Predictions of a model fitted to DFT for possibly hypothetical materials (not simulated directly).

Calculations on the junction between Sr₀.₅Pb₀.₅Zr₀.₂₅Sn₀.₇₅O₃ and LaScO₃ grown on NdScO₃(001) with an ML model of a dielectric-dependent hybrid + SOC (remark: this method failed a lab check) yield a conduction band offset Ec(LaScO₃) − Ec(Sr₀.₅Pb₀.₅Zr₀.₂₅Sn₀.₇₅O₃) of 1.40 eV.
With ML-r2SCAN, we obtain for tetragonal Ru₅Ta₄Zr (P4/mmm, No. 123) a ħω_p of 4.49 eV.
Calculations on monoclinic In₃₁GdS₄₈ (P2, No. 3) with ML-HSE06 yield a predicted energy gap of 2.06 eV.
Calculations on amorphous indium-germanium-tellurium (17 at.% In, 46 at.% Ge and 37 at.% Te) with ML-r2SCAN+rVV10 (remark: a learned potential made the glass) yield a mass density (ρ) of 5.68 g/cc.
Calculations on the (110) facet of tetragonal WRh₈CrBe₄ (P4, No. 75) with ML-r2SCAN yield a work function Φ of 4.63 eV.
With ML-r2SCAN+rVV10, we obtain for cubic SrY₃O (Pm3̄m, No. 221) an E_form of -1.16 eV per atom.
With ML-r2SCAN, we obtain for antifluorite Ca₂Ge an average linear thermal expansion coefficient at 300 K of 13.8 ppm/K.
With ML-r2SCAN, we obtain for Tl solute in Cu at 600 K a Gibbs energy of GB segregation of -0.74 eV.
Calculations on cubic CdCu₂₂Mg₆ (Fm3̄m, No. 225) with ML-r2SCAN yield an E_form of -0.04 eV per atom.
With ML-r2SCAN+rVV10, we obtain for AgMg(110)/KMgF₃(110) (remark: this method failed a lab check) an ideal work of separation (W_sep) of 0.68 J/m2.
With ML-r2SCAN+rVV10 with HSE06 band edges, we obtain for SiO₂(101) [I4̄2d] on top of Sr₂Si(010) a valence band offset Ev(SiO₂) − Ev(Sr₂Si) of -5.43 eV.
With ML-r2SCAN, we obtain for the (0001) facet of rhombohedral MnRu₃Y₂ (R3̄m, No. 166) a work function Φ of 2.69 eV.
Calculations on a-Ta₃₅.₁Al₂.₆O₃.₇N₅₈.₆ with ML-r2SCAN (remark: a learned potential made the glass) yield a dielectric constant κ (static) of 24.4.
Calculations on the (410) facet of orthorhombic Fe₂Ir₄Ca (Pnma, No. 62) with ML-RPBE yield a RPBE adsorption energy of H of -0.72 eV.
Calculations on Ta₂Si(112) deposited on cubic ZnS(110), fit 3 with ML-r2SCAN+rVV10 with HSE06 band edges (remark: this method failed a lab check) yield an electron injection barrier of 1.23 eV.
Calculations on the (001) surface of In2SmGe2S7 (C2) (from the bulk band edges) with ML-HSE06 (remark: 4f levels left out) yield an IP of 6.05 eV.
With ML-r2SCAN, we obtain for the (112̄0) facet of trigonal Pd₃IrNi₄V₂₄ (P3m1, No. 156) a surface energy σ of 2.78 J/m2.
With ML-r2SCAN, we obtain for monoclinic IrCa₂F₈ (C2/m, No. 12) an average electron effective mass of 25.2 m_0.
Calculations on the (01-14) surface of TiAl4C4 (P-3m1) with ML-r2SCAN yield a ΔE_H₂O* (r2SCAN) of -0.91 eV.
Calculations on monoclinic Ge₃AuSb₅ (P2₁/m, No. 11) with ML-r2SCAN+rVV10 yield an E_form of 0.07 eV per atom.
With ML-r2SCAN, we obtain for the (10-1) surface of Ba4UC4 (C2/m) a work function Φ of 2.38 eV.
With ML-r2SCAN with HSE06's shift, we obtain for a-Te₁₈Si₁₁.₁Lu₃.₈Ba₁.₇O₆₅.₅ (remark: a learned potential made the glass; this method failed a lab check) a predicted Tauc gap energy ET of 3.86 eV.
With ML-r2SCAN, we obtain for tetragonal ZnFr₂F₄ (I4/mmm, No. 139) an average electron effective mass of 0.41 m_0.
With ML-r2SCAN+rVV10, we obtain for rhombohedral Sn₂AgTe₄ (R3̄m, No. 166) an incompressibility of 37.6 GPa.